Machine-learning estimates, not calculations

Q: What does ML-estimated r²SCAN+rVV10 give for NdZn(100) (Pm$\bar{3}$m) covered by LiZn(111) (Fd$\bar{3}$m)?
A: The work of separation is 1.7 J/m².

Task: estimate the ML-estimated r²SCAN+rVV10 result for FeAs$_2$(010) (Pnnm) covered by CoCr$_2$O$_4$(111) (Fd$\bar{3}$m).
Answer: work of separation 1.2 J/m²

Task: estimate the ML-estimated r²SCAN+rVV10 result for YZn(110) (Pm$\bar{3}$m) covered by W(100) (Im$\bar{3}$m).
Answer: work of separation 3.8 J/m²

Q: What does ML-estimated r²SCAN+rVV10 give for CuI(11$\bar{2}$0) (P6$_3$mc) covered by Ni$_3$Si(110) (Pm$\bar{3}$m) (remark: this method failed a lab check: work of separation)?
A: The work of separation is 1.7 J/m².

Q: What does ML-estimated r²SCAN+rVV10 give for BaMoO$_3$(100) (Pm$\bar{3}$m) covered by TiSi$_2$(001) (Fddd)?
A: The work of separation is 2.6 J/m².

Task: estimate the ML-estimated r²SCAN+rVV10 result for R-3 La4Ti3O12(10-14) on Pna21 CdP2(100).
Answer: work of separation 1 J/m²

Task: estimate the ML-estimated r²SCAN+rVV10 result for BiFeO$_3$(11$\bar{2}$0) (R3c) covered by NaI(110) (Fm$\bar{3}$m).
Answer: work of separation 0.6 J/m²

Q: What does ML-estimated r²SCAN+rVV10 give for Ho(10$\bar{1}$1) (P6$_3$/mmc) covered by CoPt(001) (P4/mmm)?
A: The work of separation is 4.4 J/m².

Task: estimate the ML-estimated r²SCAN+rVV10 result for ZnS(111)B (F$\bar{4}$3m) covered by Si$_3$N$_4$(0001) (P6$_3$/m).
Answer: work of separation 1.9 J/m²

Q: What does ML-estimated r²SCAN+rVV10 give for P6/mmm MgB2(10-11) on P63/mmc WS2(0001) (remark: this method failed a lab check: work of separation)?
A: The work of separation is 0.6 J/m².

Task: estimate the ML-estimated r²SCAN+rVV10 result for RbSmO$_2$(0001) (R$\bar{3}$m) covered by V$_3$Sn(111) (Pm$\bar{3}$n) (remark: this method failed a lab check: work of separation).
Answer: work of separation 0.6 J/m²

Task: estimate the ML-estimated r²SCAN+rVV10 result for ZrSiO$_4$(110) (I4$_1$/amd) covered by Tc(10$\bar{1}$0) (P6$_3$/mmc) (remark: this method failed a lab check: work of separation).
Answer: work of separation 1.1 J/m²